Values estimated by a neural network for known or invented materials.

Ta4SiHg (P4/mcc), (211) surface | ML-r²SCAN | surface energy per unit area 2.21 J m-2
Sr4Te3S (R3m), (11-20) surface | ML-r²SCAN | surface energy per unit area 0.35 J m-2
orthorhombic BiSbO$_4$ (bismuth antimonate) (#18), (011) slab | ML-r²SCAN | surface energy per unit area 0.84 J m-2
monoclinic Ir$_6$BeGa$_4$Al (#12), (001) slab | ML-r²SCAN | surface energy per unit area 1.74 J m-2